Calculated results with some random noise added

At the approximate HSE06 level, Sr_Hf-Si_Hf in ferroelectric orthorhombic hafnium oxide shows a binding energy E_b (E_F = E_v + E_g/2, energy cost of separating the pair) of 0.85 eV.

At the approximate HSE06 level, F_i-Bi_Si in silicon shows a binding energy E_b (E_F = E_v + E_g/2, energy cost of separating the pair) of 0.23 eV.

According to approximate HSE06, Li_Ga-Li_Ga in gallium nitride (remark: the host may rearrange around Li_Ga–Li_Ga(0)) has a binding energy E_b ((Li_Ga–Li_Ga)⁰ formed from Li_Ga⁰ + Li_Ga⁰, energy cost of separating the pair) of 1.47 eV.

At the approximate HSE06 level, F_O-Cu_Zn in zinc oxide shows an E(1+/0) - E_VBM of 1.68 eV.

According to approximate HSE06, F_C-Be_Si in 4H-silicon carbide (No. 186) has an E(1+/1-) - E_VBM of 2.13 eV.

According to approximate HSE06, C_i-Mg_C in cubic diamond (carbon) (remark: Mg_C–C_i(+1) has rearranged away from the named sites) has a binding energy E_b ((Mg_C–C_i)¹⁺ formed from Mg_C¹⁺ + C_i⁰, energy cost of separating the pair) of 6.93 eV.

According to approximate HSE06, v_O-Zr_Sc in cubic scandium oxide (No. 206) has an E(1+/0) - E_VBM of 4.87 eV.

According to approximate HSE06, v_F-O_F in fluorite calcium fluoride (remark: the host may rearrange around O_F–v_F(+2)) has an E(2+/1+) - E_VBM of 1.64 eV.